Machine-learning estimates for possibly hypothetical materials:

Calculations on monoclinic Sr2RhSbO6 (P21/c, monoclinic) with ML-r2SCAN yield a compression modulus of 167 GPa.

With ML-r2SCAN+rVV10, we obtain for the (001) surface of AlZrTe (P4/nmm) a surface energy of 0.28 J m-2.

Calculations on neutral V_Zr in trigonal In2ZrS5 (P-3m1, trigonal) (Zr-rich) with ML-r2SCAN+rVV10 yield an E_form of 7.69 eV.

Calculations on triclinic ordered Cs0.75Rb0.25Sn0.5Si0.5 (P1, triclinic) with ML-HSE06 yield a predicted electronic band gap of 1.58 eV.

Calculations on Ag(111)/1L BiOI with ML-r2SCAN+rVV10 yield a rigid work of separation of 0.47 J m-2.

With ML-r2SCAN+U, we obtain for a (1 0 0)-oriented surface of orthorhombic BaTl2CoO5 (Pnma, orthorhombic) (from the bulk band edges) a valence band maximum below the vacuum level of 5.15 eV.

With ML-r2SCAN+rVV10, we obtain for Sr0.74Si0.21Sc0.05OxNy glass (N/(N+O) = 0.14) (remark: a learned potential made the glass) a gravimetric density of 4.24 g cm⁻³.

Calculations on amorphous Si95Y3Al2 oxynitride with 35% N with ML-r2SCAN (remark: a learned potential made the glass) yield a ΔE_form of -2.18 eV/atom.

With ML-r2SCAN+rVV10, we obtain for neutral V_W in tetragonal GdRuW (I4/mmm, tetragonal) (W-rich) an E_form of 2.48 eV.

With ML-HSE06 with spin–orbit coupling, we obtain for the interface of Al0.0625Ga0.9375P0.6875Sb0.3125 with In0.1875Ga0.8125As0.875Sb0.125, coherently strained to (001)-oriented In0.125Ga0.875As (remark: this method failed a lab check) a valence band step from In0.1875Ga0.8125As0.875Sb0.125 to Al0.0625Ga0.9375P0.6875Sb0.3125 of -0.08 eV.

Calculations on the interface of Ca0.5Sr0.5ZrO3 with AgTaO3, coherently strained to (001)-oriented SrZrO3 with an ML model of a dielectric-dependent hybrid with spin–orbit coupling (remark: this method failed a lab check) yield a conduction band step from Sr0.5Ca0.5ZrO3 to AgTaO3 of -1.70 eV.

Calculations on trigonal Na3Sc2BAu2O5 (P-3m1, trigonal) with ML-r2SCAN+rVV10 yield a formation enthalpy of -2.31 eV/atom.

With ML-r2SCAN, we obtain for La2PtZn2 (C2/m) a compression modulus of 62 GPa.

Calculations on triclinic TaReO6 (P1, triclinic) (at 300 K) with ML-r2SCAN+rVV10 yield an isotope-pure lattice thermal conductivity (LTC) of 4.0 W m-1 K-1.

With ML-RPBE, we obtain for a (0 0 1)-oriented surface of monoclinic Fe5Y7 (C2/m, monoclinic) an E_ads(S) from RPBE of -3.33 eV.

With ML-r2SCAN, we obtain for an Au3Ir gate electrode on SiO2 (remark: a learned potential made the glass) an unrelaxed work of adhesion of 0.10 J m-2.

Calculations on tetragonal Ni6SnSb (P4/mmm, tetragonal) with ML-r2SCAN (remark: without LO-TO splitting) yield a maximum zone-center phonon frequency (no LO-TO splitting) of 279 cm-1.

With ML-r2SCAN+U+rVV10 and HSE06, we obtain for monoclinic K2Zn(CO3)2·4H2O (P21/c, monoclinic) a static dielectric constant of 5.77.

With ML-r2SCAN, we obtain for monoclinic ScNb9Si6 (Pm, monoclinic) a bulk resistivity at room temperature of 56 uOhm cm.

With ML-PBEsol, we obtain for hexagonal ReO (P-62m, hexagonal) a predicted electronic band gap of 0.00 eV.

Calculations on orthorhombic Sr2Cr4InNiPd (Pmm2, orthorhombic) with ML-r2SCAN yield a plasma frequency of 2.14 eV.

Calculations on a film of fcc Co(110) on rhombohedral Fe2O3(0001) with ML-r2SCAN+rVV10 with HSE06 band edges (remark: this method failed a lab check) yield an electron barrier height of 1.16 eV.

With ML-r2SCAN, we obtain for glassy Co34Fe57Nb9 (remark: a learned potential made the glass) a per-atom formation energy of 0.09 eV/atom.

Calculations on a (0 1 0)-oriented surface of orthorhombic Dy3Te2I2Cl4F4 (Pna21, orthorhombic) (from the bulk band edges) with ML-r2SCAN+rVV10 (remark: 4f levels left out) yield a valence band maximum below the vacuum level of 6.20 eV.